Estimates, from a fitted model

Columns: ML-estimated compression modulus [GPa]; ML-estimated Debye temperature Θ_D [kelvins]; ML-estimated formation enthalpy [eV/atom]; ML-estimated shear modulus [GPa]; ML-estimated Young modulus [gigapascals]
molybdenum nitride Mo$_{2}$N$_{3}$ | 308 631 -0.33 156 382
Co0.31Cu0.69 | 147 364 0.07 55 153
yttrium hafnium iodide YHfI | 42.6 188 -0.84 24.2 63
Li5Pt | 31.8 258 -0.27 13.4 33.1
SiMn$_{2}$H$_{2}$O$_{5}$ | 80 490 -2.14 38.7 96
AlCrCoRu intermetallic | 211 458 -0.29 96 247
calcium gallium oxide CaGa$_{3}$O | 68 318 -1.05 38.7 97
YbFe2 | 97 272 -0.09 42.7 109
Al0.26Ga0.74PO4 | 39.6 429 -2.61 29.4 68
BaFeS3 | 43.0 250 -1.30 19.0 49.4
zirconium tetrabromide | 10.6 127 -1.58 6.2 16.0
YPSe | 83 340 -1.61 48.3 117
ZrN$_{2}$O$_{5}$ | 27.3 301 -1.33 17.2 43.8
C2Ga2Tm | 140 456 -0.35 99 237
Ni5Cu3 | 169 414 -0.02 69 188
barium chromium rhodium selenide Ba$_{2}$CrRhSe$_{6}$ | 52 201 -1.21 22.2 56